Crystal & Space group & System & Theory & Remark & Result \\
\hline
Ag2Al2SeS3 & C2 & at 300 K & ML-r²SCAN & - & wave-like tunneling share of κ$_{L}$ in percent 18.6 \\
LiGa$_{2}$RuH$_{7}$ (lithium gallium ruthenium hydride) & P6$_{3}$/mmc & Ga-on-Li antisite defect & ML-HSE06 & further charges may be stable & (0/+) level's depth below the conduction band minimum 1.63 eV \\
RaHf(PO4)2 & C2/m & - & ML-r²SCAN & - & vib. free energy (298 K) 54 meV per atom \\
xenotime-type GdAsO$_{4}$ & - & 300 K & ML-r²SCAN & - & heat-capacity-weighted relative anharmonic linewidth (% of phonon frequency) 1.45 \\